According to ML-HSE06 with spin–orbit coupling, GaAs0.375Sb0.625/In0.4375Al0.5625As0.375P0.625 on InP(001) (remark: this method failed a lab check) has a band offset VBM(first layer) − VBM(second layer) of 0.96 eV.
According to ML-HSE06 with spin–orbit coupling, the Al0.5Ga0.5As0.4375Sb0.5625/In0.875Ga0.125As0.5625Sb0.4375 heterojunction on a (001) GaSb substrate (remark: this method failed a lab check) has a band offset VBM(first layer) − VBM(second layer) of -0.13 eV.
According to ML-HSE06 with spin–orbit coupling, the Ge/MgSTe (Te content 6.25%) heterojunction on a (001) Ge0.9375Sn0.0625 substrate (remark: this method failed a lab check) has a band offset VBM(first layer) − VBM(second layer) of 2.29 eV.
According to ML-HSE06 with spin–orbit coupling, the In0.0625Ga0.9375As0.8125Sb0.1875/InAlAs (In content 50%) heterojunction on a (001) InAs0.6875P0.3125 substrate (remark: this method failed a lab check) has a band offset VBM(first layer) − VBM(second layer) of 0.53 eV.
According to ML-HSE06 with spin–orbit coupling, the In0.6875Ga0.3125As0.5625P0.4375/Al0.9375Ga0.0625As0.8125Sb0.1875 heterojunction on a (001) InP substrate (remark: this method failed a lab check) has a band offset VBM(first layer) − VBM(second layer) of 0.02 eV.
According to ML-HSE06 with spin–orbit coupling, the SiGe (Ge content 75%)/SiGe (Ge content 6.25%) heterojunction on a (001) Si0.5Ge0.5 substrate (remark: this method failed a lab check) has a band offset VBM(first layer) − VBM(second layer) of 0.49 eV.
At the ML-HSE06 with spin–orbit coupling level, the CdZnO (Cd content 6.25%)/InGaN (In content 18.75%) heterojunction on a (0001) GaN substrate (remark: this method failed a lab check) shows a band offset VBM(first layer) − VBM(second layer) of -0.06 eV.
At the ML-HSE06 with spin–orbit coupling level, the Cd0.375Mg0.625S0.9375Te0.0625/In0.375Ga0.625As0.5Sb0.5 heterojunction on a (001) InP substrate (remark: this method failed a lab check) shows a band offset VBM(first layer) − VBM(second layer) of -1.95 eV.
At the ML-HSE06 with spin–orbit coupling level, the In0.1875Al0.3125Ga0.5N/AlN heterojunction on a (10−10) GaN substrate (remark: this method failed a lab check) shows a band offset VBM(first layer) − VBM(second layer) of 0.56 eV.
At the ML-HSE06 with spin–orbit coupling level, the InAs/In0.5Al0.5As0.75Sb0.25 heterojunction on a (110) Al0.375Ga0.625Sb substrate (remark: this method failed a lab check) shows a band offset VBM(first layer) − VBM(second layer) of -0.06 eV.
According to ML-HSE06 with spin–orbit coupling, the InGaP (In content 31.25%)/GaP heterojunction on a (001) GaAs0.5625P0.4375 substrate (remark: this method failed a lab check) has a band offset VBM(first layer) − VBM(second layer) of -0.07 eV.
According to ML-HSE06 with spin–orbit coupling, the AlGaN (Al content 18.75%)/In0.0625Al0.8125Ga0.125N heterojunction on a (0001) GaN substrate (remark: this method failed a lab check) has a band offset VBM(first layer) − VBM(second layer) of 0.32 eV.